# Predictions of a model fitted to DFT for real and hypothetical materials (not simulated directly)

Mg2CuSn3 (space group #194); ML-DFT-r2SCAN; resistivity at 300 K 25.8 μΩ cm
ZrNb3C4 (space group #221); ML-PBEsol + spin-orbit coupling; resistivity at 300 K 21.9 μΩ cm
Ca3Y7Ni2Ge8Mo (space group #79); ML-DFT-PBEsol; resistivity at 300 K 137 μΩ cm
NiAg5Rh2 (space group P4/mmm); ML-DFT-r2SCAN; resistivity at 300 K 8.2 μΩ cm
Zr7SiC4N (space group #111); ML-DFT-r2SCAN; resistivity at 300 K 46.4 μΩ cm
In4Cu9Sb4As3 (space group #143); ML-DFT-PBEsol; resistivity at 300 K 31.5 μΩ cm
Co2NiGe (space group Cmcm); ML-DFT-PBEsol; resistivity at 300 K 17.0 μΩ cm
PtGa (space group #62); ML-DFT-r2SCAN; resistivity at 300 K 11.6 μΩ cm
Hf3Fe2Ag6Au9O30 (space group #11); ML-DFT-r2SCAN; resistivity at 300 K 75 μΩ cm
YCoB4 (space group #87); ML-DFT-PBEsol; resistivity at 300 K 44.7 μΩ cm
LiNi2B2O (space group #139); ML-DFT-PBEsol; resistivity at 300 K 15.8 μΩ cm
BaAl2Cu3Au (space group #123); ML-PBEsol + spin-orbit coupling; resistivity at 300 K 20.3 μΩ cm
TmIrNb (space group P-62m); ML-DFT-r2SCAN; resistivity at 300 K 76 μΩ cm
AcFe13CoSi2Bi6B3 (space group Pm); ML-DFT-r2SCAN; resistivity at 300 K 97 μΩ cm
Y6PtZn5 (space group #65); ML-DFT-PBEsol; resistivity at 300 K 52 μΩ cm
CdMoTe2 (space group #166); ML-PBEsol + spin-orbit coupling; resistivity at 300 K 104 μΩ cm
Ca9Mg7Al7CuNi2 (space group #123); ML-PBEsol + spin-orbit coupling; resistivity at 300 K 34.0 μΩ cm
Hf6Si5O (space group #12); ML-DFT-r2SCAN; resistivity at 300 K 27.2 μΩ cm
Hf2Al3Ge2 (space group #12); ML-DFT-r2SCAN; resistivity at 300 K 22.5 μΩ cm
CuP (space group #36); ML-DFT-r2SCAN; resistivity at 300 K 32.1 μΩ cm
Hf4GeN2 (space group Cmcm); ML-DFT-r2SCAN; resistivity at 300 K 55 μΩ cm
Cu3TeS2 (space group #189); ML-DFT-r2SCAN; resistivity at 300 K 41.5 μΩ cm
CeNiCu (space group Pnma); ML-DFT-r2SCAN; resistivity at 300 K 55 μΩ cm
TaCr4C4 (space group #87); ML-DFT-r2SCAN; resistivity at 300 K 65 μΩ cm
Li4MgGe (space group #164); ML-DFT-r2SCAN; resistivity at 300 K 19.9 μΩ cm
Ti6Fe5In2 (space group #65); ML-DFT-r2SCAN; resistivity at 300 K 38.6 μΩ cm
Y8HfSb6 (space group #148); ML-DFT-r2SCAN; resistivity at 300 K 85 μΩ cm
Sc2SnN (space group #194); ML-DFT-PBEsol; resistivity at 300 K 16.1 μΩ cm
Ho2ScGe2 (space group #127); ML-DFT-r2SCAN; resistivity at 300 K 70 μΩ cm
Ca2TiO3 (space group #71); ML-DFT-r2SCAN; resistivity at 300 K 40.1 μΩ cm
Hf3AlN (space group #63); ML-DFT-r2SCAN; resistivity at 300 K 28.7 μΩ cm
Ti8N (space group Fm-3m); ML-DFT-r2SCAN; resistivity at 300 K 113 μΩ cm